Surrogate-model predictions

## monoclinic ZrO₂, nearest-neighbor As_Zr–Hf_Zr pair
surrogate HSE results
remark: shallow levels aren't counted
transition level above valence band (+1/-1): 3.15 eV

## molybdenite (MoS₂) (P6₃/mmc), nearest-neighbor La_Mo–Ti_Mo pair
estimated HSE results
binding energy (positive if they attract) (La_Mo(0) + Ti_Mo(-1) → La_Mo–Ti_Mo(-1)): 0.8 eV

## diamond-cubic Ge (Fd-3m), interstitial Cu next to interstitial Ge
ML-estimated HSE results
binding energy (positive if they attract) (between neutral defects): 0.56 eV

## diamond (C), nearest-neighbor Be_C–Ga_C pair
ML-estimated HSE results
binding energy (positive if they attract) (Be_C(-1) + Ga_C(-1) → Be_C–Ga_C(-2)): 0.01 eV

## zinc-blende ZnS (F-43m), C on S's site next to N on S's site
surrogate HSE results
binding energy (positive if they attract) (C_S(0) + N_S(-1) → C_S–N_S(-1)): 0.46 eV

## α-SnO, nearest-neighbor Sc_Sn–Si_Sn pair
ML-HSE results
remark: shallow levels aren't counted
transition level below conduction band (+1/-1): 0.3 eV

## wurtzite GaN (P63mc), Al on Ga's site next to Te on N's site
ML-estimated HSE results
binding energy (positive if they attract) (between neutral defects): 0.04 eV

## Si, nearest-neighbor Ag_Si–Au_Si pair
ML-HSE results
binding energy (positive if they attract) (between neutral defects): 1.72 eV

## bixbyite In2O3 (Ia-3), interstitial Cu next to interstitial Cu
ML-predicted HSE results
binding energy (positive if they attract) (Cu_i(+1) + Cu_i(+1) → Cu_i–Cu_i(+2)): 0.08 eV

## HfZrO₄ (Pc), nearest-neighbor Sc_Hf–Y_Hf pair, ordered alloy structure
ML-HSE results
binding energy (positive if they attract) (Fermi level at the conduction band's bottom): -0.15 eV

## zincblende SiGe (F-43m), Be incorporated on the Ge sublattice complexed with a vanadium interstitial, ordered alloy structure
estimated HSE results
remark: shallow levels aren't counted
transition level above valence band (0/-1): 0.92 eV

## ZnO, nearest-neighbor Te_O–Naᵢ pair
ML-predicted HSE results
remark: shallow levels aren't counted
transition level above valence band (+2/+1): 0.08 eV

## GaP, Na interstitial migration, charge state +1
ML-HSE results
migration barrier: 1.02 eV

## AlAs, nearest-neighbor S_As–Te_As pair
estimated HSE results
binding energy (positive if they attract) (S_As(+1) + Te_As(+1) + 2 e⁻ → S_As–Te_As(0)): 0.03 eV

## monoclinic HfO2 (P21/c), F on O's site next to interstitial Be
ML-estimated HSE results
binding energy (positive if they attract) (between neutral defects): 0.51 eV

## α-quartz SiO₂, nearest-neighbor Cuᵢ–Oᵢ pair
ML-predicted HSE results
remark: shallow levels aren't counted
transition level above valence band (+2/+1): 0.74 eV

## corundum (Al₂O₃), nearest-neighbor Be_Al–Zr_Al pair
estimated HSE results
binding energy (positive if they attract) (Fermi level at mid-gap): 0.81 eV

## anatase TiO₂, nearest-neighbor Ag_Ti–Hf_Ti pair
ML-estimated HSE results
binding energy (positive if they attract) (Fermi level at the host's own trapped hole's level): 0.04 eV

## hexagonal BN, Nb interstitial migration, charge state +1
estimated HSE results
migration barrier: 0.36 eV

## MgO, nearest-neighbor Al_Mg–C_O pair
surrogate HSE results
binding energy (positive if they attract) (Fermi level at mid-gap): 0.87 eV

## AlN, nearest-neighbor Mg_Al–Sc_Al pair
estimated HSE results
binding energy (positive if they attract) (between neutral defects): 0.04 eV

## GaAs, nearest-neighbor Cu_Ga–Clᵢ pair
ML-estimated HSE results
remark: shallow levels aren't counted
transition level below conduction band (0/-1): 1.12 eV

## beta-Ga₂O₃ (C2/m), nearest-neighbor K_Ga–Hᵢ pair
surrogate HSE results
binding energy (positive if they attract) (Fermi level at the host's own trapped hole's level): 0.3 eV

## rutile GeO₂ (P4₂/mnm), nearest-neighbor Ag_Ge–V_O pair
ML-HSE results
remark: shallow levels aren't counted
transition level above valence band (+1/0): 0.76 eV